Properties predicted by machine learning for possibly hypothetical materials (not simulated directly).

At the ML-r²SCAN level, the Pt–Tm antisite pair in Tm2Pt12N7 (thulium platinum nitride) (P-6) (charge: 0) shows a defect formation energy E_form of a closely spaced antisite pair of 2.84 eV.

At the ML-r²SCAN level, the K–Ba antisite pair in KBa2VO5 (potassium barium vanadium oxide) (I4/mcm) (charge: 0) shows a defect formation energy E_form of a closely spaced antisite pair of 0.61 eV.

At the ML-r²SCAN level, the Sc–La antisite pair in La2ScTiS6 (lanthanum scandium titanium sulfide) (P21/c) (charge: 0) shows a defect formation energy E_form of a closely spaced antisite pair of 1.64 eV.

At the ML-r²SCAN level, the Al–La antisite pair in LaAl3N4 (lanthanum aluminum nitride) (Cm) (charge: 0) shows a defect formation energy E_form of a closely spaced antisite pair of -1.02 eV.

At the ML-r2SCAN+rVV10 level, the Co–Th antisite pair in intermetallic ThCoBi (F-43m) (charge: 0) shows a defect formation energy E_form of a closely spaced antisite pair of 5.71 eV.

At the ML-r²SCAN level, the Ba–Ga antisite pair in intermetallic Ba2MgGa3 (Imm2) (charge: 0) shows a defect formation energy E_form of a closely spaced antisite pair of 2.63 eV.

According to ML-r2SCAN+U, Mn and W on each other's sites in MnW2O5 (Pbcn) (charge: 0) has a defect formation energy E_form of a closely spaced antisite pair of 1.77 eV.

According to ML-r²SCAN, Rh and Ho on each other's sites in Ho2RhGe2 (C2/m) (charge: 0) has a defect formation energy E_form of a closely spaced antisite pair of 3.69 eV.

At the ML-r²SCAN level, the Nb–I antisite pair in niobium oxytriiodide (NbOI3) (C2) (charge: 0) shows a defect formation energy E_form of a closely spaced antisite pair of 6.19 eV.

According to ML-r²SCAN, the P–Sn antisite pair in tin monophosphide (SnP) (P63/mmc) (charge: 0) has a defect formation energy E_form of a closely spaced antisite pair of 1.34 eV.

According to ML-r2SCAN+rVV10, the F–Se antisite pair in C20H20F6Se4PS12 (P-1) (charge: 0) has a defect formation energy E_form of a closely spaced antisite pair of 1.49 eV.

At the ML-r2SCAN+rVV10 level, Br and Li on each other's sites in NaLi2LaBr6 (R3) (charge: 0) shows a defect formation energy E_form of a closely spaced antisite pair of 2.71 eV.